# Output of a DFT surrogate for materials that may not exist

an ML model of a learned potential gives amorphous silicon-selenium (31 at.% Si and 69 at.% Se) a volumetric mass density of 3.1 g/cm³.

an ML model of a learned potential predicts that amorphous Si24.1Y14.8O42.8N18.3 has a volumetric mass density of 3.7 g/cm³.

an ML model of a learned potential gives amorphous tellurium-sulfur (77 at.% Te and 23 at.% S) a volumetric mass density of 5.3 g/cm³.

an ML model of a learned potential gives amorphous Mg-Al-Si-O (cation ratio Mg:Al:Si = 60:33:7) a volumetric mass density of 2.9 g/cm³.

an ML model of a learned potential gives amorphous Si25.9Al13.4O38.2N22.5 a volumetric mass density of 2.7 g/cm³.

an ML model of a learned potential gives amorphous Al-Te-Y-O (cation ratio Al:Te:Y = 56:38:6) a volumetric mass density of 4.0 g/cm³.

an ML model of a learned potential predicts that amorphous Al19.4Si14.7La4.7O52.7N8.6 has a volumetric mass density of 3.3 g/cm³.

an ML model of a learned potential gives amorphous arsenic-antimony-tellurium (16 at.% As, 9 at.% Sb and 75 at.% Te) a volumetric mass density of 5.8 g/cm³.